Values estimated by a neural network (not calculations):

[ML-r2SCAN] Ti solute in Ta at 400 K: grain boundary segregation free energy = -0.41 eV
[ML-r2SCAN+U] NiAl2O5 (P21/m): m_h* = 3.4 mₑ
[ML-r2SCAN] amorphous SiO2/HfO2 with an oxide layer of 75% Gd and 25% Nb (remark: a learned potential made the glass; this method failed a lab check; the HfO2 is largely crystalline): threshold-voltage change (ΔV_TH) = -0.305 V
[ML-r2SCAN] LiPtInO4 (Imma), evaluated at temperature T = 300 K: lattice thermal conductivity κ_l in the absence of isotopic disorder = 16.6 W/m-K
[ML-r2SCAN] BaIn5Si2Ni3 (P-3): plasma frequency = 3.84 eV
[ML-r2SCAN] a-(Ti0.73Ge0.27)O2 (remark: a learned potential made the glass): dielectric constant κ (static) = 19.8
[ML-r2SCAN] Zr3Y on amorphous Al2O3 (remark: a learned potential made the glass; this method failed a lab check): effective workfunction Φ_eff = 3.51 eV
[ML-r2SCAN] LaScBe24Mo2 (I4/mmm): mean linear CTE at 300 K = 9.7 ppm/°C